# Neural-network predictions for known or invented materials (not calculations)

Task: estimate the ML-HSE06 result for magnesium silicon scandium oxide glass (Mg₀.₅₇Si₀.₂₄Sc₀.₁₉O₁.₃₃₅) (remark: a learned potential made the glass).
Answer: predicted electronic gap counting tail states 5.20 eV

Task: estimate the ML-HSE06 result for Se-Si-Ge-As glass (15 at.% Si, 13 at.% Ge and 4 at.% As, balance Se) (remark: a learned potential made the glass).
Answer: predicted band gap (tail states excluded) 2.53 eV

Task: estimate the ML-HSE06 result for amorphous Al64Mg29Te7 oxide (remark: a learned potential made the glass).
Answer: predicted electronic gap counting tail states 4.62 eV

Q: What does ML-HSE06 give for As-Te-Ge glass (38 at.% Te and 20 at.% Ge, balance As) (remark: a learned potential made the glass)?
A: The predicted band gap (tail states excluded) is 1.41 eV.